Approximate values: calculated results with some random noise added.

The table lists the approximate r2SCAN E(impurity at interface) − E(impurity in bulk Ge) for interstitial F at the GaAs/Ge(001) interface (1.55×10¹⁴ per cm²) as about -0.57 eV.
The value we adopt for the approximate HSE06 E(impurity at interface) − E(impurity in bulk Si) of nitrogen occupying germanium or silicon sites at the interface of silicon grown on (001)-oriented Si0.75Ge0.25 (1.66×10¹⁴ per cm²) (remark: another sort of site lies lower; the alloy is an ordered stand-in; a nearly equal site gives another shift) is about -0.16 eV.
The approximate r2SCAN number for the E(impurity at interface) − E(impurity in bulk Si) of interstitial H at the GaP/Si(001) interface (1.69×10¹⁴ per cm²) is 0.02 eV.
The approximate r2SCAN data give the interface segregation energy with respect to a bulk-like site in InP for Sn_Al or Sn_In at the In0.5Al0.5As/InP(001) interface (1.43×10¹⁴ per cm²) as about -0.15 eV.
We report the approximate HSE06 interface segregation energy with respect to a bulk-like site in GaAs for the In0.25Ga0.75As/GaAs(001) heterojunction with an interfacial S_As defect (1.56×10¹⁴ per cm²) as -0.08 eV.
Applied to interstitial Li at the Ge/Si(110) interface (1.59×10¹⁴ per cm²), approximate r2SCAN gives the E(impurity at interface) − E(impurity in bulk Ge) as 0.0 eV.
Turning to S in place of Ge or Si at the interface of Ge on Si(001) (1.69×10¹⁴ per cm²), the approximate r2SCAN E(impurity at interface) − E(impurity in bulk Ge) amounts to -0.1 eV.
Approximate r2SCAN | N in place of As at the interface of In0.5Al0.5As on In0.5Ga0.5As(001) (1.44×10¹⁴ per cm²) | interface segregation energy with respect to a bulk-like site in In0.5Ga0.5As | about -0.7 eV
Modelling Sb_Ge or Sb_Si at the Si0.5Ge0.5/Ge(001) heterointerface (0.78×10¹⁴ per cm²) (remark: the alloy is an ordered stand-in) with approximate r2SCAN, one finds that the interface segregation energy with respect to a bulk-like site in Si0.5Ge0.5 is about 0.1 eV.
For the interface segregation energy with respect to a bulk-like site in GaAs of Al0.25Ga0.75As on GaAs(001) with H incorporated interstitially at the interface (1.56×10¹⁴ per cm²), approximate r2SCAN yields -0.04 eV.
Within approximate r2SCAN, the interface segregation energy with respect to a bulk-like site in In0.5Al0.5P for In0.5Al0.5P on In0.5Ga0.5P(001) with H incorporated interstitially at the interface (1.55×10¹⁴ per cm²) comes to -0.05 eV.
The approximate HSE06 result for the interface segregation energy with respect to a bulk-like site in InP of Te in place of As or P at the interface of In0.5Al0.5As on InP(001) (1.43×10¹⁴ per cm²) is about 0.0 eV.
This section concerns Sn_Ge or Sn_Si at the Si0.5Ge0.5/Ge(001) heterointerface (1.55×10¹⁴ per cm²) (remark: the alloy is an ordered stand-in), whose E(impurity at interface) − E(impurity in bulk Ge) in approximate r2SCAN is 0.00 eV.
